Rough figures, taken from calculations and perturbed at random.

The approximate PBE0 number for the (-1/+1) level relative to the valence band maximum of the N-S pair (N$_\text{i}$–S$_\text{O}$) in baddeleyite-type HfO$_{2}$ (remark: S_O–N_i(+1) can rearrange into a lower defect; S_O–N_i(-1) can rearrange into a lower defect; S_O–N_i can rearrange into a lower defect; a level of S_O–N_i may be missing) is about 3.43 eV.
The approximate PBE0 value of the (-2/0) level relative to the valence band maximum for C on Al's site next to interstitial H in α-Al2O3 (R-3c) (remark: C_Al–H_i(-2) has rearranged away from the named sites) is about 5.90 eV.
Evaluating the (-1/+1) level relative to the valence band maximum for the F-Sn pair (F$_\text{i}$–Sn$_\text{Ge}$) in zinc-blende Si$_{0.5}$Ge$_{0.5}$ (an ordered alloy) with approximate r²SCAN gives 0.60 eV.
Method: approximate HSE06; property: (-2/0) level relative to the valence band maximum; structure: Ti on Hf's site next to interstitial H in HfSiO4 (I41/amd); value: about 5.1 eV.
The (-1/+1) level relative to the valence band maximum for P on Si's site in Si2N2O (Cmc21), according to approximate r²SCAN, is 4.43 eV.
The approximate r²SCAN value of the (+1/+2) level relative to the valence band maximum for a Sr substitutional on Hf (SrHf) in monoclinic HfO$_{2}$ (remark: the host may rearrange around Sr_Hf(+2); the host may rearrange around Sr_Hf(+1)) is 0.11 eV.
